Machine-learning estimates, not calculations

Task: estimate the ML-estimated r²SCAN+rVV10 result for hexagonal WB₂ (0001)/rhombohedral Ga₃PO₇ (112̄0) (remark: this method failed a lab check: work of separation).
Answer: work of separation per unit area 3.25 J/m²

Q: What does ML-estimated r²SCAN+rVV10 give for cubic CuAu₃ (110)/cubic HoS (100)?
A: The work of separation per unit area is 2.06 J/m².

Task: estimate the ML-estimated r²SCAN+rVV10 result for monoclinic CoGe (110)/tetragonal La₂BiO₂ (103).
Answer: work of separation per unit area 1.54 J/m²

Task: estimate the ML-estimated r²SCAN+rVV10 result for cubic Ta (100)/rhombohedral Zr₃O (0001).
Answer: work of separation per unit area 3.89 J/m²

Q: What does ML-estimated r²SCAN+rVV10 give for tetragonal Sn (101)/tetragonal ZrAl₃ (001)?
A: The work of separation per unit area is 1.86 J/m².

Q: What does ML-estimated r²SCAN+rVV10 give for orthorhombic IrGe (101)/hexagonal CaAgAs (101̄0) (remark: this method failed a lab check: work of separation)?
A: The work of separation per unit area is 2.12 J/m².

Q: What does ML-estimated r²SCAN+rVV10 give for cubic HoHg (110)/cubic BN (110) (remark: this method failed a lab check: work of separation)?
A: The work of separation per unit area is 1.8 J/m².

Q: What does ML-estimated r²SCAN+rVV10 give for hexagonal HfB₂ (0001)/hexagonal Cd (101̄0)?
A: The work of separation per unit area is 3.39 J/m².